magnesium in silver at 400 K was studied in ML-DFT-r2SCAN, where its grain-boundary segregation free energy ΔG_seg equals -0.16 eV.
Within ML-DFT-r2SCAN, bismuth in tungsten at 850 K is found to have a grain-boundary segregation free energy ΔG_seg of -2.30 eV.
oxygen in tantalum at 500 K was studied in ML-DFT-r2SCAN, where its grain-boundary segregation free energy ΔG_seg equals -1.40 eV.
Within ML-DFT-r2SCAN, Rh in Mo at 850 K is found to have a grain-boundary segregation free energy ΔG_seg of -1.22 eV.